However they are worded, all statements below give machine-learned estimates of the named method's results, not calculations or measurements. Some random noise has been added.

For the dopant segregation energy (best interface site relative to the semiconductor interior, negative if the interface is preferred) of substitutional Zn on the Si site at the junction of TiAl2 and Si(111) (remark: an idealized interface), ML-predicted r2SCAN yields -2.6 eV.
With the ML-predicted r2SCAN functional, the segregation energy per dopant atom for B on a host lattice site at the interface that Ge(001) forms with HfSn (relaxed from COD 2310242) (remark: an idealized interface) works out to about -0.9 eV.
As for Ti5Ge3 on Ge(001) with a substitutional C atom at the interface (remark: an idealized interface), the interface segregation energy with ML-predicted r2SCAN comes out at -2.7 eV.
Note that the ML-predicted r2SCAN energy of segregation (dopant at the optimal interface site minus dopant in the semiconductor) for P substituting for Si placed at the amorphous HfTiO4-on-Si(001) interface (remark: an idealized interface; a learned potential made the glass) is about -0.7 eV.
The ML-predicted r2SCAN functional places the energy of segregation (dopant at the optimal interface site minus dopant in the semiconductor) for V3Ge (relaxed from COD 1538974) on SiGe(110) with an extra Mn atom between lattice sites at the interface (remark: an idealized interface) at -2.8 eV.
In this work, the interfacial segregation energy (energy at the preferred interface site, taking the semiconductor interior as zero) for the N interstitial at an interface site in the Mo3Ge/Si(111) stack (remark: an idealized interface) at the ML-predicted r2SCAN level is -2.0 eV.
